formula, functional, remark, estimated E_g (without band tails) [eV]
Se76Te24 glass, ML-r2SCAN+D3, a learned potential made the glass, 1.2